These calculated values have been blurred a little, so none is exact

## monoclinic HfO2, complex of Al in place of one Hf atom and a La atom occupying a Hf site
approximate HSE06 results
remark: the host may rearrange around Al_Hf–La_Hf(+1); a lower state of Al_Hf–La_Hf(+1) may be missing; the host may rearrange around Al_Hf(+1)
association energy for Al_Hf(+1) + La_Hf(0) → Al_Hf–La_Hf(+1): 2.21 eV

## crystalline InGaZnO4, with Ga and Zn ordered in rows, nearest-neighbor pair of a silicon atom occupying a gallium site and hafnium substituting for indium
approximate HSE06 results
binding energy evaluated at the conduction band's bottom: -0.56 eV

## fluorite CaF2, Na on Ca's site next to Na on Ca's site
approximate HSE06 results
fixed-charge binding energy for Na_Ca(0) + Na_Ca(0) → Na_Ca–Na_Ca(0): -0.11 eV

## 3C-SiC (F-43m), vacant Si site beside B at a C site
approximate HSE06 results
remark: B_C–v_Si(+1) can rearrange into a lower defect; v_Si can rearrange into a lower defect
binding energy (positive if they attract) (B_C(+1) + v_Si(0) → B_C–v_Si(+1)): 1.76 eV

## monoclinic ZrO2 (P21/c), single Ti atom replacing Zr immediately neighbouring interstitial O
approximate HSE06 results
binding energy (positive if they attract) (Ti_Zr(0) + O_i(+1) → Ti_Zr–O_i(+1)): 0.57 eV

## rhombohedral LaAlO3, F at an O site next to a Mg_Al substitution
approximate HSE06 results
binding energy for F_O(+1) + Mg_Al(-1) → F_O–Mg_Al(0): -0.12 eV

## diamond cubic Si, Te substituting for Si directly beside substitutional In on the Si site
approximate HSE06 results
binding energy (positive if they attract) (In_Si(-1) + Te_Si(+1) → In_Si–Te_Si(0)): 0.76 eV

## wurtzite GaN, complex of a Si atom occupying a Ga site and a V_Ga vacancy
approximate HSE06 results
reaction energy gain for Si_Ga(+1) + v_Ga(-1) → Si_Ga–v_Ga(0): 1.16 eV